Neural-network predictions (not simulated directly):

With ML-DFT-r2SCAN, we obtain for the (11-20) surface of Rb2CrO3(PoO3) [R3m] a surface formation energy of 0.27 J/m².